crystal  space group  functional  Im ε_inter at ħω = 5 eV
CaAg2Sn  Pmmn  ML-DFT-r2SCAN  4.95
Sr9Zn2NiSn6  Pnma  ML-DFT-r2SCAN  5.54